ML-DFT (r2SCAN) predicts that TlAg2ICl6 (space group P1, triclinic) has an electronic permittivity by r2SCAN of 5.33.

ML-HSE06, on the structure from r2SCAN gives Na5Ag6P5Br4O20 (space group I-42m, tetragonal) an electronic permittivity in HSE06 of 2.99.

ML-DFT (r2SCAN) predicts that Ge5Si (space group Pbam) has an electronic permittivity by r2SCAN of 14.9.

ML-DFT (r2SCAN) predicts that Ba6Hf5TiO18 (space group C2/m, monoclinic) has an electronic permittivity by r2SCAN of 4.61.

ML-DFT (r2SCAN) gives Mn3Tl2ZnO10 (space group Im-3m) an electronic permittivity of 8.2.

ML-hybrid DFT (HSE06) gives Mg8GaB7H8O16 (space group P-1, triclinic) an electronic permittivity of 2.53.

ML-DFT (r2SCAN) gives SrGe4(AsO4)6 (space group R-3, rhombohedral) an electronic permittivity of 3.09.

ML-DFT (r2SCAN) gives GaTe (space group R3m) an electronic permittivity by r2SCAN of 8.5.

ML-DFT (r2SCAN) gives CsSc(SeO3)2 (space group P63, hexagonal) an electronic permittivity by r2SCAN of 3.10.

ML-r2SCAN and r2SCAN+rVV10 gives Sr8Ca8Zn7CdP16 (space group P-1) an electronic permittivity of 8.3.

ML-hybrid DFT (HSE06) predicts that CaNiTeO6 (space group C2, monoclinic) has an electronic permittivity of 4.47.

ML-hybrid DFT (HSE06) predicts that TiVO4(OH) (space group P21/c) has an electronic permittivity of 4.22.

ML-r2SCAN+U and HSE06 predicts that Mn7Si3O14 (space group Pmmn, orthorhombic) has an electronic permittivity of 3.64.

ML-DFT (r2SCAN) gives Sr6PbO8 (space group Fm-3m, cubic) an electronic permittivity by r2SCAN of 3.56.

ML-DFT (r2SCAN) predicts that NaLiAgAs (space group P-4m2, tetragonal) has an electronic permittivity of 12.9.

ML-r2SCAN and HSE06 predicts that Cu2Sc2O5 (space group Pna21, orthorhombic) has an electronic permittivity of 4.42.